Estimates, from a fitted model

For each compound: ML-estimated effective mass of electrons [m0]; ML-estimated melting temperature [kelvins]
TlO | 0.56 970
AlFeCuO4 | 5.5 1606
Ga5CuS8 | 0.271 1388
Cd1.15In1.7Sn0.1455Ge0.0045O4 | 0.219 1781
Ba4ZrAs4 | 0.91 1735
Cd3N2 | 0.0484 1177
SbSeF | 0.443 711
cubic AgSc5Se8 [#227] | 0.446 1698
Cd1.45Sc0.044In1.056Si0.45O4 | 0.264 1683
trigonal VGeBr [#156] | 2.15 1156
Mg2Pr3Nb3O14 | 1.72 1896
Pb0.98Eu0.02Te | 0.057 1208
InGaNi2O5 | 0.290 1997
tetragonal K6SeI4 [#128] | 0.364 973
Cd1.15In1.53Al0.17Sn0.15O4 | 0.230 1772
Cd0.2875Cu0.8625In1.7Sn0.15O4 | 1.04 1631
InFeZn2O5 | 2.91 1794
MgSnAs2 | 0.081 1051
Li1.9K0.1S | 0.449 1456
Ti2Cd3Te3Se4 | 0.59 1117
AlGaSb2 | 0.102 1034
cubic BN0.9O0.1 [#216] | 0.65 1908
Si0.98Yb0.02Te | 0.430 1016
RbSbO3 | 0.458 1679